Estimates, from a fitted model

# ML-estimated band gap [electron-volts]; ML-estimated bulk modulus K [GPa]
In₀.₉₅Al₀.₀₅GaCuO₃.₅: 2.4 160
Fe₂Rb₄S₅: 1.5 23
Cd₃MnSe₄: 2.1 52
I₂O₄PtW₂: 1.1 44
Er2W0.3Mo2.7O12: 3.3 70
Zr₀.₇Ti₀.₃S₃: 1.5 46
Al0.21In0.79P: 1.9 74
Cs3Sr3Ga2As5: 1.0 25
Sr₂MnB₂S₆: 2.8 47
Ga₂Te₄Ni: 0.56 34
Li₄GeSe₄: 2.6 29
Na₃Ta₉Te₄O₃₂: 3.9 90
Sn₀.₉Cd₀.₁O₂: 3.8 200
AgBiZr₂Te₆: 0.27 36
Ag3KSe4Si: 1.9 32
Cs₀.₆₉Rb₀.₃₁SnBr₃: 1.9 15
Al₁.₉₉Ga₀.₀₁O₃: 8.8 250
Li2Zn(SnS3)2: 2.9 35
Cl₆Cs₂NaPr: 6.7 20
KBiS₀.₀₂Se₁.₉₈: 0.9 36
Nb₂TaK₂S₆: 0.62 61
Pb₃InS₄Cl: 1.7 38
KTaMo₀.₈W₀.₂O₆: 3.3 74
Sr4Ti3TlS9F5: 1.6 46